Estimated by a model fitted to DFT

We ran surrogate HSE06 on a nearest-neighbor pair of a V_C vacancy and Sb in place of one Si atom in 4H-SiC (remark: shallow levels aren't counted) and found that its 0/-1 thermodynamic level (from VBM) is 2.27 eV.

We ran ML-estimated HSE06 on the W vacancy paired with Lu substituting for W at nearest-neighbour distance in bulk 2H-WS2 and found that its binding energy (positive if they attract) (between neutral defects) is 1.25 eV.

When a Si_Ti substitution beside a carbon atom occupying an oxygen site in rutile TiO2 is calculated with estimated HSE06 (remark: shallow levels aren't counted), the E(+4/+2) − E_VBM is 2.69 eV.

We ran estimated HSE06 on Ag on Hf's site next to interstitial Cu in HfO2 (Pca21) and found that its binding energy for Ag_Hf(+1) + Cu_i(+2) → Ag_Hf–Cu_i(+3) is 0.5 eV.

We ran ML-predicted HSE06 on one Nb atom in place of a host Al atom as a nearest neighbour of a single Ta atom replacing Al in zinc-blende AlAs (F-43m) and found that its complex binding energy, Nb_Al(0) + Ta_Al(0) → Nb_Al–Ta_Al(0) is 0.38 eV.

When the nearest-neighbour configuration of the B monovacancy and N on the B sublattice in bulk hexagonal BN is calculated with estimated HSE06, the complex binding energy for total charge 0 is 2.49 eV.

We ran ML-predicted HSE06 on a nearest-neighbor pair of a Fe atom at an interstitial site and Sb substituting for Si in α-quartz SiO2 and found that its complex binding energy for total charge +2 is -1.08 eV.

We ran ML-estimated HSE06 on the Co_i-Cu_i pair in zircon, ZrSiO4 (remark: shallow levels aren't counted) and found that its transition level above valence band (+4/+3) is 1.58 eV.

When the Ga_N-Hf_Ga pair in hexagonal GaN is calculated with surrogate HSE06, the binding energy with the Fermi level at mid-gap is 0.13 eV.

We ran ML-predicted HSE06 on Re occupying one In site immediately neighbouring substitutional P on the Ga site in CuAu-I ordered InGaAs2 (P-4m2) (an ordered alloy) (remark: shallow levels aren't counted) and found that its location of ε(+1/0) above the valence band edge is 0.49 eV.

When a nearest-neighbor pair of substitutional Ba on the Ti sublattice and B substituting for Sr in tetragonal SrTiO3 is calculated with ML-HSE06, the binding energy, neutral complex from neutral partners is 2.93 eV.

We ran ML-predicted HSE06 on the Li_In-Na_i pair in bixbyite In2O3 (Ia-3) (remark: shallow levels aren't counted) and found that its distance of the +1/0 level below the conduction band is 1.96 eV.

We ran surrogate hybrid DFT (HSE06) on a pair made of a vanadium interstitial and Nb incorporated on the Ga sublattice in monoclinic InGaZnO₄ (P2/m) (alloy with ordered site occupancy) and found that its association energy ((Nb_Ga–vanadiumᵢ)[5+] from Nb_Ga[2+] + vanadiumᵢ[3+], isolated defects minus complex) is -1.45 eV.

When a single Ti atom replacing In next to a single Cu interstitial in zinc-blende InP is calculated with ML-predicted HSE06 (remark: shallow levels aren't counted), the energy of the +2/+1 transition above the valence band top is 0.63 eV.

We ran surrogate r2SCAN on the Ti_Be-V_Be pair carrying total charge 0 in BeO (P63mc) (wurtzite) and found that its migration barrier is 2.31 eV.

We ran ML-HSE06 on the 1NN complex of B occupying one Si site with Na at a site normally held by Si in β-Si3N4 (P63/m) and found that its binding energy (attraction positive) for B_Si(0) + Na_Si(+1) → B_Si–Na_Si(+1) is 1.43 eV.